A fitted model's guesses for known or invented materials (not simulated directly)

We ran ML-r²SCAN+rVV10 shifted to the HSE06 gap on Sn2InNdCl4 [P63cm] (remark: 4f levels left out) and found that its estimated absorption onset relative to the band gap is 0.250 eV. We ran ML-r²SCAN shifted to the HSE06 gap on orthorhombic AsO(PO4) [Fddd, No. 70] and found that its estimated absorption onset relative to the band gap is 0.513 eV. We ran ML-r²SCAN+rVV10 shifted to the HSE06 gap on orthorhombic CH7ClCuN2O6 [Pnma, No. 62] and found that its estimated absorption onset relative to the band gap is 0.093 eV. When monoclinic CsTl2PuBr6 [P2_1/c, No. 14] is calculated with ML-r²SCAN+U+rVV10 shifted to the HSE06 gap, the estimated absorption onset relative to the band gap is 1.066 eV. We ran ML-r²SCAN shifted to the HSE06 gap on trigonal MgCaCuF6 [P-31c, No. 163] and found that its estimated absorption onset relative to the band gap is 0.052 eV. We ran ML-r²SCAN+U shifted to the HSE06 gap on Ca2(OH)3Br [P21/c] and found that its estimated absorption onset relative to the band gap is 0.100 eV. When orthorhombic NaLa4BiO8 [Cmmm, No. 65] is calculated with ML-r²SCAN+U shifted to the HSE06 gap, the estimated absorption onset relative to the band gap is 0.388 eV. When orthorhombic Ca3Cl4 [Fdd2, No. 43] is calculated with ML-r²SCAN+rVV10 shifted to the HSE06 gap, the estimated absorption onset relative to the band gap is 0.203 eV. We ran ML-r²SCAN+rVV10 shifted to the HSE06 gap on orthorhombic Mg21Te7MoSe17 [Cmcm, No. 63] and found that its estimated absorption onset relative to the band gap is 0.531 eV. When Al35VN36 [P3m1] is calculated with ML-r²SCAN shifted to the HSE06 gap, the estimated absorption onset relative to the band gap is 1.144 eV. When Ca6La2ScBi3O18 [P2/c] is calculated with ML-r²SCAN shifted to the HSE06 gap, the estimated absorption onset relative to the band gap is 0.292 eV. We ran ML-r²SCAN shifted to the HSE06 gap on monoclinic SrCaBi2O5 [P2_1/m, No. 11] and found that its estimated absorption onset relative to the band gap is 0.338 eV. When tetragonal Cs2FeH8 [I-42m, No. 121] is calculated with ML-r²SCAN shifted to the HSE06 gap, the estimated absorption onset relative to the band gap is 0.237 eV. We ran ML-r²SCAN+U shifted to the HSE06 gap on RbSn2Ag2F11 [I4/mmm] and found that its estimated absorption onset relative to the band gap is 0.829 eV. We ran ML-r²SCAN+U shifted to the HSE06 gap on triclinic Cu2MgMn4(AsO4)6 [P1, No. 1] and found that its estimated absorption onset relative to the band gap is 0.130 eV. When monoclinic C12H20Cu2O2 [P2_1/c, No. 14] is calculated with ML-r²SCAN+rVV10 shifted to the HSE06 gap, the estimated absorption onset relative to the band gap is 0.071 eV.